Q: What does ML-r2SCAN+rVV10 give for a-Ge0.24Te0.37Se0.33S0.06 (remark: a learned potential made the glass)?
A: The Young modulus is 17 GPa.